crystal  space group  method  electron effective mass [m₀]
AlGe3N5  P63mc  ML-r²SCAN  0.270
RaB2H6  R3m  ML-r²SCAN  0.87
FeZnRb5CsO5  Cm  ML-r2SCAN+U  0.50
SnAlAgS4  P4322  ML-r²SCAN  0.28
BaSrSe2O6  R-3  ML-r²SCAN  1.98
Rb4Cs6O5  P21/c  ML-r²SCAN  0.42
TcCsCl3  C2/c  ML-r2SCAN+rVV10  19.8
MoU3La6Cs6S20  C2/m  ML-r2SCAN+rVV10  6.2
BiCaLi2H  P4/mmm  ML-r²SCAN  0.32
C12H8N2O4S3  P21212  ML-r2SCAN+U  8.0
Li2CoBr4  P2/m  ML-r2SCAN+U  24.3
CaPd(NbO4)2  P-3m1  ML-r²SCAN  3.0
Fe2CaSrAs2O2  P4mm  ML-r²SCAN  3.4
NiS3O9  Cc  ML-r2SCAN+U  19.2
RbSbO5H4  P4/m  ML-r2SCAN, without spin-orbit coupling, over all directions  0.48
Y3Zn2Sb3PbO15  R3m  ML-r²SCAN  0.45
ThEuSi2O7  C2  ML-r²SCAN  0.56
K6O2Se  P-31m  ML-HSE06 + SOC  0.40
AuLaOTe  P21  ML-r²SCAN  0.97
LiMgAlSe3  Cc  ML-r2SCAN+rVV10  0.29
CuRbCsAs  P21/m  ML-r2SCAN+rVV10  0.38
RbPbPO4  P21/m  ML-r²SCAN  0.92
SnLiKCl6  P312  ML-r2SCAN+U+rVV10  1.29
BaCaZnAs2  Cmc21  ML-r2SCAN+rVV10  0.33